# Learned estimates of DFT results for materials that may not exist

crystal & space group & system & method & remark & result \\
\hline
HfNi$_2$Ga/silicon(111) contact, with Sb segregation & - & - & ML-r2SCAN with HSE06 band edges & this method failed a lab check & electron barrier 0.30 eV \\
Ba$_3$H$_7$MnNO$_7$ & No. 2 & - & ML-r2SCAN+U+rVV10 & - & electron effective mass 1.22 electron masses \\
CuPd(110)/cadmium fluoride (111) & - & - & ML-r2SCAN+rVV10 with HSE06 band edges & - & electron barrier 0.77 eV \\
amorphous Al52As48 oxynitride with 33% N & - & - & an ML model of a learned potential & - & density 3.68 g/cm³ \\
zinc diselenide (100) [Pa-3]/Mg$_4$Ta$_2$O$_9$(0001) [P-3c1] junction, lattice match 2 & - & - & ML-r2SCAN+rVV10 & this method failed a lab check & work of separation 0.45 J/m² \\
amorphous Ge–Te–S (7 at.% Ge, 89 at.% Te and 4 at.% S) & - & - & ML-r2SCAN with HSE06's shift & a learned potential made the glass; this method failed a lab check & estimated Tauc gap 0.51 eV \\
amorphous Si–As–Te–Se (4 at.% Si, 9 at.% As, 38 at.% Te and 49 at.% Se) & - & - & ML-r2SCAN+D3 & a learned potential made the glass & estimated gap without tail states 1.18 eV \\
amorphous Co–Al–B (58 at.% Co, 19 at.% Al and 23 at.% B) & - & - & ML-r2SCAN meta-GGA & a learned potential made the glass & formation energy -0.11 eV/atom \\
(100) Hf$_2$ON$_2$ surface & No. 36 & from the bulk band edges & ML-r2SCAN meta-GGA & - & ionization energy 5.97 eV \\
Ge$_{0.2}$Si$_{0.8}$O$_2$ on top of SiGe & - & - & ML-r2SCAN with hybrid band edges & a learned potential made the glass; this method failed a lab check & electron barrier 2.89 eV \\
amorphous Ge32P5Te56Se7 & - & - & ML-r2SCAN+rVV10 & a learned potential made the glass & density 5.20 g/cm³ \\
single-layer titanium trisulfide supported on tantalum carbide (100) & - & - & ML-r2SCAN+rVV10 & - & unrelaxed work of separation 0.99 J/m² \\